Estimated by a model fitted to DFT

{"formula": "I41/amd Sn(110) on Pnma LaYO3(001)", "xc": "surrogate r2SCAN+rVV10", "remark": "this method failed a lab check: work of separation", "work of separation per unit area [J m-2]": 1.03}